Crystal; Space group; Functional; Estimated bandgap [eV]
monoclinic La-Y-In-Ga compound La₁₄Y₇In₃Ga₁₃; Cm, monoclinic; ML-HSE06; 0.0
rhombohedral cadmium zinc beryllium selenide (CdZn₃Be₄Se₈); R3m, rhombohedral; ML-HSE06; 2.9
orthorhombic beryllium tin nitride (BeSnN₂); Pna2₁, orthorhombic; ML-G0W0 with spin-orbit coupling; 2.9
monoclinic B₁₆C₄K₃LiP₁₂; P2₁/m, monoclinic; ML-HSE06; 1.3